Estimated by a model fitted to DFT

cubic Cr(100)/orthorhombic ScGe(111) | surrogate r2SCAN+rVV10 | work of separation 2.24 J/m2
hexagonal Ti(10-10)/rhombohedral KBrO3(11-20) | surrogate r2SCAN+rVV10 (remark: this method failed a lab check: work of separation) | work of separation 8.32 J/m2